A fitted model's guesses for known or invented materials.

With ML-r2SCAN+rVV10, we obtain for hexagonal aluminum nitride (10-10) with a cubic TiIr3(110) overlayer (remark: this method failed a lab check) an interface separation energy of 2.9 J/m^2.

Calculations on ε-Ni3N(10-11) with an ilmenite-type calcium stannate (0001) overlayer with ML-r2SCAN+rVV10 (remark: this method failed a lab check) yield an interface separation energy of 1.7 J/m^2.

Calculations on CaCu5-type YCo5(0001) with an orthorhombic V3B4(001) overlayer with ML-r2SCAN+rVV10 (remark: this method failed a lab check) yield an interface separation energy of 5.0 J/m^2.

With ML-r2SCAN+rVV10, we obtain for Im-3m Li(100) on P63/mmc Ti3Al(10-10), fit 4 (remark: this method failed a lab check) an interface separation energy of 1.9 J/m^2.

With ML-r2SCAN+rVV10, we obtain for rhombohedral RbPrSe2(10-14) with a cubic carbon(111) overlayer (remark: this method failed a lab check) an interface separation energy of 1.4 J/m^2.

Calculations on orthorhombic calcium stannate (001) with a tetragonal tantalum phosphide (101) overlayer with ML-r2SCAN+rVV10 (remark: this method failed a lab check) yield an interface separation energy of 2.8 J/m^2.

With ML-r2SCAN+rVV10, we obtain for hexagonal molybdenum diselenide (0001) with a NiAs-type rhodium monotelluride (10-11) overlayer, lattice match 2 (remark: this method failed a lab check) an interface separation energy of 0.5 J/m^2.

Calculations on tetragonal copper gallium diselenide (101) with a tetragonal Ca4Sb2O(001) overlayer, lattice match 2 with ML-r2SCAN+rVV10 (remark: this method failed a lab check) yield an interface separation energy of 0.6 J/m^2.

Calculations on cubic titanium nitride (100) with a hexagonal YGa2(10-11) overlayer with ML-r2SCAN+rVV10 (remark: this method failed a lab check) yield an interface separation energy of 1.3 J/m^2.

With ML-r2SCAN+rVV10, we obtain for hexagonal niobium nitride (10-10) with an orthorhombic Gd3NbO7(100) overlayer (remark: this method failed a lab check) an interface separation energy of 1.2 J/m^2.

Calculations on monoclinic niobium pentoxide (001) with a 3C-Ag(110) overlayer, lattice match 2 with ML-r2SCAN+rVV10 (remark: this method failed a lab check) yield an interface separation energy of 0.7 J/m^2.

With ML-r2SCAN+rVV10, we obtain for cubic indium antimonide (110) with a trigonal silica(10-10) overlayer (remark: this method failed a lab check) an interface separation energy of 1.4 J/m^2.

Calculations on yellow thallium iodide (001) with an AlB2-type ThNi2(10-11) overlayer with ML-r2SCAN+rVV10 (remark: this method failed a lab check) yield an interface separation energy of 1.1 J/m^2.

Calculations on rhombohedral RbTmS2(10-14) with an α-Li2O(111) overlayer with ML-r2SCAN+rVV10 (remark: this method failed a lab check) yield an interface separation energy of 0.5 J/m^2.

Calculations on orthorhombic indium(I) bromide (010) with a cubic cadmium sulfide (110) overlayer with ML-r2SCAN+rVV10 (remark: this method failed a lab check) yield an interface separation energy of 0.4 J/m^2.

With ML-r2SCAN+rVV10, we obtain for cubic gallium antimonide (110) with a face-centered cubic gold(111) overlayer (remark: this method failed a lab check) an interface separation energy of 1.3 J/m^2.